Crystal	Space group	System	Theory	Remark	Result
cubic ThO2(111) deposited on cubic Pd(111)	-	-	ML-r2SCAN+rVV10	this method failed a lab check	work of separation 1.50 J/m²
V3Rh/ZnSe(110) metal-semiconductor junction	-	-	ML-r2SCAN	-	specific interfacial energy 1.25 J/m²
magnesium tungsten oxide	P2/c	F atom occupying an O lattice site, under the most favorable growth conditions for the defect	ML-r2SCAN with HSE06 band edges	further charges may be stable	formation energy with the Fermi level at midgap -0.51 eV
In4C3	R-3m	-	ML-r2SCAN	-	predicted band gap 0.00 eV
SrScAu4Al2	R-3m	-	ML-r2SCAN	-	predicted band gap 0.00 eV
TaN(100) contact to 1L-MoS2	-	-	ML-r2SCAN+rVV10 with HSE06 band edges	this method failed a lab check	barrier height ΦBn 0.38 eV
hexagonal ZnS(10-10) covered by cubic RbCl(100)	-	-	ML-r2SCAN+rVV10 with HSE06 band edges	-	valence band offset (RbCl relative to ZnS) -1.81 eV
amorphous Ti0.6Hf0.4O1.71N0.19 on GaN	-	-	ML-r2SCAN with hybrid band edges	a learned potential made the glass; this method failed a lab check	electron barrier height 0.67 eV
orthorhombic PbZrO3(100) deposited on tetragonal MgAs4(100)	-	-	ML-r2SCAN+rVV10	this method failed a lab check	work of separation 0.74 J/m²
BaGeP	P2_1/m	-	ML-r2SCAN+rVV10	-	plasma frequency ωp 3.08 eV
BaMg2Ti2O7	Imm2	(112) surface plane	ML-RPBE	-	E_ads of OH (RPBE) 0.75 eV
Rb3CaGe4I13	Pc	-	ML-r2SCAN+rVV10	-	CBM effective mass 0.42 mₑ
amorphous Tm2Zr2O7 on 4H-SiC	-	-	ML-r2SCAN with hybrid band edges	a learned potential made the glass; this method failed a lab check; 4f levels left out	electron barrier height 0.33 eV
Sb(0001) in contact with OsO2(110)	-	-	ML-r2SCAN+rVV10	this method failed a lab check	work of separation 1.28 J/m²
a-Ge0.67Al0.33O1.83	-	-	an ML model of a learned potential	-	mass density (ρ) 3.21 g/cm³
a-Se0.66As0.21Si0.13	-	-	ML-HSE06	a learned potential made the glass	predicted E_gap (excl. tail states) 2.50 eV